## CdNp<sub>2</sub>O<sub>6</sub> [Pmn2<sub>1</sub>, orthorhombic], (110) facet, from the bulk band edges
ML-HSE06 results
VBM depth below vacuum: 6.6 eV

## TaCr<sub>5</sub>Si<sub>4</sub>BiO<sub>19</sub> [Cmm2, orthorhombic], (112) facet, from the bulk band edges
ML-r2SCAN+U results
VBM depth below vacuum: 6.2 eV

## Sr<sub>4</sub>WN<sub>4</sub>Cl<sub>2</sub> [P2<sub>1</sub>/m, monoclinic], (100) facet, from the bulk band edges
ML-HSE06 results
VBM depth below vacuum: 4.4 eV

## Be<sub>7</sub>Si<sub>2</sub>O<sub>11</sub> [P2<sub>1</sub>, monoclinic], (001) facet, from the bulk band edges
ML-HSE06 results
VBM depth below vacuum: 9.0 eV

## rubidium metaborate (RbBO<sub>2</sub>) [R-3c, rhombohedral], (11-20) facet, from the bulk band edges
ML-r2SCAN results
VBM depth below vacuum: 4.2 eV

## BiHgO<sub>2</sub>Cl [Immm, orthorhombic], (101) facet, from the bulk band edges
ML-r2SCAN results
VBM depth below vacuum: 6.1 eV

## aluminium(II) oxide (AlO) [P4<sub>1</sub>2<sub>1</sub>2, tetragonal], (001) facet, from the bulk band edges
ML-r2SCAN results
VBM depth below vacuum: 5.8 eV

## LaCuF6 [R-3], (0001) surface, from the bulk band edges
ML-r2SCAN results
VBM depth below vacuum: 9.7 eV

## Ca<sub>5</sub>Y<sub>2</sub>In<sub>3</sub>Ga<sub>5</sub>O<sub>20</sub> [P4/n, tetragonal], (001) facet, from the bulk band edges
ML-r2SCAN results
VBM depth below vacuum: 5.9 eV

## BiSbSe<sub>4</sub> [I4<sub>1</sub>/acd, tetragonal], (001) facet, from the bulk band edges
ML-r2SCAN results
VBM depth below vacuum: 5.6 eV

## PbIrSiO5 [C2/c], (11-2) surface, from the bulk band edges
ML-HSE06 results
VBM depth below vacuum: 6.2 eV

## ordered Mg<sub>0.5</sub>Zn<sub>0.5</sub>P<sub>2</sub> [P4<sub>1</sub>, tetragonal], (100) facet, from the bulk band edges
ML-HSE06 results
VBM depth below vacuum: 5.3 eV